TmPaS4 (space group No. 166) was studied in ML-r2SCANh (remark: 4f levels left out), where its predicted band gap equals 2.1 eV.
VBPO (space group No. 129) was studied in ML-r2SCAN, where its predicted band gap equals 0.0 eV.
InMo2(P2O7)2 (space group No. 14) was studied in ML-r2SCAN+U, where its predicted band gap equals 2.3 eV.
Within ML-r2SCAN, Nb3BAs (space group No. 63) is found to have a predicted band gap of 0.0 eV.
Within ML-r2SCAN, Hf10Zr9Sc3Zn2Sb6 (space group No. 160) is found to have a predicted band gap of 0.0 eV.
PuMg2Co6Rh4 (space group No. 25) was studied in ML-r2SCAN, where its predicted band gap equals 0.0 eV.
ScWO4 (space group P2/c) was studied in ML-r2SCAN+U, where its predicted band gap equals 1.5 eV.
Within ML-r2SCAN, W3Fe2Si3 (space group No. 193) is found to have a predicted band gap of 0.0 eV.
C13H11Cl2NO2S (space group No. 2) was studied in ML-r2SCAN+rVV10, where its predicted band gap equals 3.5 eV.
Within ML-r2SCAN, SrIn3SiNi3 (space group No. 63) is found to have a predicted band gap of 0.0 eV.
CoPdGe2 (space group No. 26) was studied in ML-r2SCAN, where its predicted band gap equals 0.0 eV.
SrScSb2 (space group R-3m) was studied in ML-r2SCAN+rVV10, where its predicted band gap equals 0.0 eV.